Learned estimates of DFT results for real and hypothetical materials (not first-principles results)

K solute in Rh at 500 K; ML-DFT-r2SCAN; grain boundary segregation free energy -1.75 eV
S solute in hcp Co at 600 K; ML-DFT-r2SCAN; grain boundary segregation free energy -0.95 eV